ML-r2SCAN+rVV10 gives non-crystalline Ti₀.₆₆Bi₀.₃₄Ox (remark: a learned potential made the glass) a density of 5.94 g/cm³.
an ML model of the study of adsorption in HSE06+D4 (starting from r2SCAN's structures) gives the (102) facet of Ca₃ZnSi₁₇Ge (space group Pmmn) an adsorption energy of S by HSE06+D4 of -1.91 eV.
ML-DFT (PBEsol) predicts that the (112̄6) facet of Li₂ZrWO₆ (space group R3) has a surface energy of 1.19 J/m2.
ML-r2SCAN meta-GGA gives BaLa₄Si₃O₁₃ (space group P6̄) a hole mass of 5.2 m_e.
ML-DFT (PBEsol) gives Y₄Zn₅Ge₆ (space group Cmc2₁) a shear modulus of 51 GPa.
ML-r2SCAN+rVV10 gives a neutral vacant copper site in LiCu₂VS₄ (space group P4/ncc) (Cu-rich) a formation energy of 1.39 eV.
ML-r2SCAN meta-GGA gives Ho₃Ta₃Be₆B₂C₄ (space group P2/m) (remark: 4f levels left out) an estimated band gap of 0.00 eV.
ML-r2SCAN+rVV10 with HSE06 band edges gives lithium on the strontium site in SrAs₂O₄ (space group P2₁/c) (remark: further charges may be stable) a transition level above valence band (0/-1) of 1.31 eV.
ML-r2SCAN+rVV10 gives the (102) facet of thallium cadmium trifluoride (space group Pnma) (from the bulk band edges) an ionization energy of 6.53 eV.
ML-r2SCAN, quasi-harmonic to first order predicts that CsRb₂Al₃Te₆ (space group Pc) has a mean linear thermal expansion at 300 K by r2SCAN of 23.5 10⁻⁶/K.
ML-r2SCAN meta-GGA gives Fe₆TaGe (space group P4/mmm) (remark: without LO-TO splitting) a highest zone-center phonon frequency of 301 cm-1.
ML-r2SCAN meta-GGA predicts that amorphous Zr51W49 (remark: a learned potential made the glass) has a formation energy of 0.27 eV/atom.